A fitted model's guesses.

With ML-r2SCAN+rVV10, we obtain for YAl3Cl12 (space group P3_112) a Debye temperature TD of 157 K.
Calculations on Sm2ErAu3Sb4 (space group I-42d) with ML-r2SCAN+rVV10 yield a Debye temperature TD of 222 K.